The numbers that follow are not calculations or measurements: all are machine-learned estimates of what the specified method would give. Some random noise has been added.

Based on estimated HSE06, the vacancy-dopant cluster binding energy (amount by which the neutral cluster lies below all its isolated neutral parts) for a dopant-vacancy complex of composition BAs3V in Ge (Fd-3m) is estimated at 4.6 eV.
In estimated HSE06, the binding energy (neutral pair relative to its separate neutral parts, positive if bound) associated with Si containing one vanadium atom in place of a host Si atom and a single Cl interstitial as nearest neighbours is 2.19 eV.
For the first-neighbour pair formed by substitutional Re on the Si site and one Zr atom in an interstitial position in SiGe, ordered as zinc blende (the real alloy is random), the pairing energy (isolated neutral defects minus neutral pair, positive if bound) at the estimated HSE06 level of theory is 2.3 eV.
If estimated HSE06 is used for a complex of one vacancy and two P on adjoining lattice sites in Ge (Fd-3m) after capturing interstitial Zn, the resulting trapping energy (energy released when the neutral cluster binds one more neutral interstitial) is 4.8 eV.
Checked the estimated HSE06 pair dissociation energy (energy needed to split the neutral pair into isolated neutral defects) for a complex of an interstitial Li atom and Au on the Si sublattice at nearest-neighbour separation in SiGe (F-43m) and got about 1.1 eV.
Estimated HSE06 predicts the complex binding energy (sum of the two neutral formation energies minus that of the neutral pair) for an extra Al atom between lattice sites paired with Bi substituting for Ge at nearest-neighbour distance in SiGe, ordered as zinc blende (the real alloy is random) to be 0.4 eV.
Based on estimated HSE06, the pair binding strength (energy by which the neutral pair lies below its separate neutral constituents) for a vacancy left by a missing Ge atom with a single C atom replacing Ge as its nearest neighbour in SiGe, ordered as zinc blende (the real alloy is random) is estimated at 0.3 eV.
In this work, the capture energy (drop in energy on adding one neutral interstitial to the neutral cluster) for Si (Fd-3m) containing interstitial Sc attached to the As4V complex at the estimated HSE06 level is 2.14 eV.
